amorphous Pt86In14 oxide | ML-r²SCAN with HSE06's shift (remark: a learned potential made the glass; this method failed a lab check) | estimated Tauc gap: 3.48 eV
amorphous aluminum germanium oxynitride (Ge/(Al+Ge) = 0.24, N/(N+O) = 0.48) | ML-r²SCAN with HSE06's shift (remark: a learned potential made the glass; this method failed a lab check) | estimated Tauc gap: 3.93 eV